Approximate values: calculated results with some random noise added.

The approximate DFT (r2SCAN) result for the migration barrier in all three dimensions of Re migration by the vacancy mechanism in Rh (Fm-3m, fcc, on Rh's site, paired with a vacancy of Rh) is 2.5 eV.
For the migration barrier in all three dimensions of diffusion of the Zr_In-Vac_In complex in bixbyite diindium trioxide (Ia-3, charge state -2), approximate hybrid DFT (HSE06) yields about 2.74 eV.
System: diffusion of interstitial lithium in ordered zinc-blende SiGe (F-43m, charge state +1); functional: approximate DFT (r2SCAN); migration barrier in all three dimensions: 0.59 eV.
System: diffusion of interstitial fluorine in rock-salt magnesium monoxide (Fm-3m, charge state -1); functional: approximate hybrid DFT (HSE06); migration barrier in all three dimensions: 0.76 eV.
Question: For diffusion of the As_P-Vac_P complex in zinc-blende indium monophosphide (F-43m, charge state -1), what is the migration barrier in all three dimensions in approximate DFT (r2SCAN)? Answer: 1.9 eV.
If approximate DFT (r2SCAN) is used for diffusion of interstitial hydrogen in fcc nickel (Fm-3m), the resulting migration barrier in all three dimensions is about 0.38 eV.
The table lists the approximate hybrid DFT (HSE06) migration barrier in all three dimensions for diffusion of interstitial carbon in rhombohedral lithium metatantalate (R3c, charge state +4) (remark: In r2SCAN a form with the displaced host atom further from the guest, or the host further rearranged, lies up to 0.2 eV below the lowest compact form) as about 1.68 eV.
Checked the approximate DFT (r2SCAN) migration barrier in all three dimensions for diffusion of interstitial sulfur in zinc-blende boron nitride (F-43m, charge state +2, unpaired electrons: 2) (remark: If the spin changes on the way, to 0 unpaired electrons, the barrier in r2SCAN could be as low as 4.10 eV; If the spin changes on the way, to 0 unpaired electrons, the barrier in HSE06 could be as low as 4.08 eV) and got about 5.3 eV.
We consider Fe migration by the interstitial mechanism in GeO2 (P3121, α-quartz, charge +2, unpaired electrons: 4), for which the approximate DFT (r2SCAN) ΔEm ([0 0 1] direction) is about 0.05 eV.
If approximate DFT (r2SCAN) is used for diffusion of the Zn_Mg-Vac_Mg complex in rock-salt magnesium monoxide (Fm-3m, charge state -2) (remark: 1 of the search's elastic bands or relaxations gave no result, which could hide a lower path), the resulting migration barrier in all three dimensions is 1.88 eV.
Within the approximate hybrid DFT (HSE06) approximation, the ΔEm ([0 0 1] direction) for diffusion of interstitial palladium in α-quartz silicon(IV) oxide (P3221, charge state +1, unpaired electrons: 1) takes the value 0.4 eV.
Based on approximate DFT (r2SCAN), the migration barrier in all three dimensions for diffusion of interstitial phosphorus in rock-salt magnesium monoxide (Fm-3m, charge state -1) is estimated at about 1.53 eV.
